Machine-learning estimates, not calculations

[surrogate r²SCAN+rVV10] film of TaB(001) on V3Si(100): ideal work of separation (W_sep) = 4.39 J m-2
[surrogate r²SCAN+rVV10] film of CaBr2(110) on RbDyO2(10-14): ideal work of separation (W_sep) = 0.36 J m-2
[surrogate r²SCAN+rVV10] film of NiAs(10-11) on TiB2(0001): ideal work of separation (W_sep) = 4.82 J m-2
[surrogate r²SCAN+rVV10] film of YbHg(110) on Y2BiO2(103): ideal work of separation (W_sep) = 1.39 J m-2
[surrogate r²SCAN+rVV10] film of CuAl2(110) on MgO2H2(0001) (remark: this method failed a lab check: work of separation): ideal work of separation (W_sep) = 0.77 J m-2
[surrogate r²SCAN+rVV10] film of TaSb2(10-1) on TbHg(100): ideal work of separation (W_sep) = 2.51 J m-2
[surrogate r²SCAN+rVV10] Cmcm CaAg(010) on P4/mmm FePt(001): ideal work of separation (W_sep) = 2.47 J m-2
[surrogate r²SCAN+rVV10] film of TaMoN(001) on TiB(101): ideal work of separation (W_sep) = 2.91 J m-2
[surrogate r²SCAN+rVV10] film of trigonal Pr2O3(0001) on GaAs(111)B: ideal work of separation (W_sep) = 1.17 J m-2
[surrogate r²SCAN+rVV10] film of Mn2Au(110) on Co2B(110): ideal work of separation (W_sep) = 3.38 J m-2
[surrogate r²SCAN+rVV10] P63/mmc MnBi(10-10) on Pm-3n W(100): ideal work of separation (W_sep) = 2.9 J m-2
[surrogate r²SCAN+rVV10] film of V(100) on ZnGa2Te4(100) (remark: this method failed a lab check: work of separation): ideal work of separation (W_sep) = 1.99 J m-2
[surrogate r²SCAN+rVV10] film of PdGe(111) on Ge(111) (remark: this method failed a lab check: work of separation): ideal work of separation (W_sep) = 1.98 J m-2
[surrogate r²SCAN+rVV10] film of Pd4S(001) on AlInP2(001) [zincblende (100)] (remark: this method failed a lab check: work of separation): ideal work of separation (W_sep) = 2.71 J m-2
[surrogate r²SCAN+rVV10] film of Pt(110) on Na2Te(110) (remark: this method failed a lab check: work of separation): ideal work of separation (W_sep) = 1.74 J m-2
[surrogate r²SCAN+rVV10] I4/mmm ZrH2(101) on P4/mmm PdHg(111): ideal work of separation (W_sep) = 2.29 J m-2